Machine-learning estimates, not calculations

{"compound": "face-centered cubic Pt(110)/hexagonal LaZn5(10-10)", "method": "estimated r2SCAN+rVV10", "work of separation [J/m^2]": 4.76}
{"compound": "cubic LuPd(100)/face-centered cubic Pd(100)", "method": "estimated r2SCAN+rVV10", "work of separation [J/m^2]": 4.86}
{"compound": "cubic LaRu2(100)/orthorhombic Bi2TeO5(100)", "method": "estimated r2SCAN+rVV10", "remark": "this method failed a lab check: work of separation", "work of separation [J/m^2]": 1.58}
{"compound": "CuAu(101) on C(111) (diamond structure)", "method": "estimated r2SCAN+rVV10", "remark": "this method failed its lab check", "work of separation [J/m^2]": 1.17}
{"compound": "inverse perovskite K3AuO(110)/pyrochlore Gd2Ti2O7(110)", "method": "estimated r2SCAN+rVV10", "work of separation [J/m^2]": 1.24}
{"compound": "tetragonal Nb4N5(100)/orthorhombic AuSn4(010)", "method": "estimated r2SCAN+rVV10", "work of separation [J/m^2]": 1.28}
{"compound": "bcc Cr(110)/bct In(101)", "method": "estimated r2SCAN+rVV10", "work of separation [J/m^2]": 2.37}
{"compound": "hexagonal ZrNi3(10-10)/hexagonal YSi2(10-11)", "method": "estimated r2SCAN+rVV10", "work of separation [J/m^2]": 3.39}
{"compound": "Im-3m Na(110) on Fm-3m NbN(100)", "method": "estimated r2SCAN+rVV10", "work of separation [J/m^2]": 0.67}
{"compound": "monoclinic Ba2Bi2O5(100)/hexagonal ZnS(10-10) [4H polytype]", "method": "estimated r2SCAN+rVV10", "work of separation [J/m^2]": 0.58}
{"compound": "tetragonal Pd4Se(001)/hexagonal MoC(10-10)", "method": "estimated r2SCAN+rVV10", "work of separation [J/m^2]": 3.67}
{"compound": "cubic LaPb3(110)/tetragonal Ti2N(110)", "method": "estimated r2SCAN+rVV10", "work of separation [J/m^2]": 2.57}